1. K (110) deposited on ReO3 (110): ML-r2SCAN+rVV10 (remark: this method failed a lab check) work of separation 1.8 J/m²
2. Tl (0001) deposited on LiAlO2 (100): ML-r2SCAN+rVV10 (remark: this method failed a lab check) work of separation 0.4 J/m²